ML-r2SCAN+rVV10 gives Sr2GaTiS5 (Cmc2_1) an electron DOS effective mass of 3.1 m0. ML-r2SCAN predicts that Ca2InAg2 (P4/mbm) has a maximum plasma energy ħω_p of 4.88 eV. ML-HSE06 gives ZnY4As4S (R3m) an estimated lowest direct bandgap of 1.14 eV. ML-r2SCAN+rVV10 shifted to the HSE06 gap predicts that C12H7F4I2NSe (P-1) has a refractive index n (λ → ∞) of 1.91. ML-r2SCAN predicts that Y2Ru2Sc (C2/c) has a spectral reflectance R(λ) at 633 nm of 55.6 %. ML-r2SCAN predicts that La5RuDy4 (P4/mmm) (remark: 4f moments left out) has a current spin polarization of 2 %. ML-r2SCAN+rVV10 predicts that hexagonal NbAu2(11-20) on top of orthorhombic YGe(010), coincidence cell 3 has a contact potential difference (CPD) of 2.32 eV. ML-r2SCAN predicts that Ac2Hg2Sn3 (C2/m) has an estimated band gap including spin-orbit coupling of 0.00 eV. ML-HSE06 with spin–orbit coupling predicts that the In0.375Ga0.625As/GaAs0.3125Sb0.6875 interface, coherently strained to (001)-oriented Ga0.25Al0.75As has an estimated band gap of GaAs0.3125Sb0.6875 of 0.65 eV. ML-r2SCAN+rVV10 predicts that Tl2Ge9As8S18 (P4/mmm) has a universal anisotropic index of 1.40. ML-r2SCAN gives neutral v(O) in Ba3Ga2O6 (I4/mmm) (O-rich regime) a formation energy of the unrelaxed defect of 4.73 eV. ML-r2SCAN predicts that CaAl4O6F2 (P-1) (absolute temperature 300 K) has a median speed of heat-carrying phonons of 4.06 km/s. ML-r2SCAN shifted to the HSE06 gap predicts that Sr3Ta6Si4O26 (P-62m) has an Abbe number Vd of 33.0. ML-r2SCAN predicts that NdNbTeSO8 (P-62m) has a spin-orbit-corrected cohesive energy E_coh of 5.36 eV/atom. ML-r2SCAN+rVV10 gives La6IrP3S2 (C2/m) a resistivity–mean free path product along the best axis of 29.0 ×10⁻¹⁶ Ω m². ML-r2SCAN gives YAuInGa (Cmc2_1) a T_vis of a 10 nm film of 17.0 %.